| Crystal | Symmetry | System | Functional | Result |
|---|---|---|---|---|
| lanthanum tin bismuth iodide (La₈SnBi₆I₅) | P2/m | - | ML-r2SCAN+rVV10 | bulk modulus 31.8 GPa |
| zinc aluminum fluoride (ZnAlF₅) | C222₁ | (001) face, from the bulk band edges | ML-r2SCAN meta-GGA | ionization potential 10.30 eV |